Read every value below as a machine-learned estimate of what the stated method would give, not as a calculation or measurement. Some random noise has been added.

The table lists the ML-predicted HSE06 overall binding energy for a vacancy decorated with two Ga and two Sn on adjacent substitutional sites in diamond-cubic Ge (Fd-3m, #227) (remark: all defects neutral) as 2.2 eV.
In the case of a substitutional Mn atom complexed with a substitutional Sn atom in diamond-cubic germanium, the pairing energy (neutral defects, > 0 is attractive) from ML-predicted HSE06 is about 0.11 eV.
Note that the ML-predicted HSE06 association energy (positive means attraction) for neutral pair from neutral constituents for a complex of a hafnium substitutional on silicon and gold at an interstitial site (Hf_Si–Au_i) in zinc blende SiGe (ordered alloy phase) is 2.42 eV.
The E_bind for neutral pair from neutral constituents (isolated defects minus complex) for the Ru(Ge)-Zn(i) associate in Ge (germanium), according to ML-predicted HSE06, is about 1.8 eV.
When F on Ge's site next to Y on Ge's site in zinc-blende SiGe (F-43m, an ordered alloy) is treated with ML-predicted HSE06, the pairing energy (positive = bound) for neutral defects is 3.5 eV.
For the full dissociation energy (cost of separating the cluster into a vacancy and individual dopants, all neutral) for a dopant-vacancy complex of composition GeInV in elemental silicon (Si), the ML-predicted HSE06 value is 2.5 eV.
Next is a monovacancy with four Be substituted in its first shell in elemental silicon (Si), where ML-predicted HSE06 puts the total binding energy (neutral cluster relative to all its separate neutral parts, positive if bound) at about 5.3 eV.
